V3LaO6 (C2/m, No. 12) was studied in ML-r2SCAN+U, where its formation energy equals -2.8 eV/atom. Cu2ZnSiTeO3 (P1) was studied in ML-r²SCAN, where its formation energy equals -1.4 eV/atom.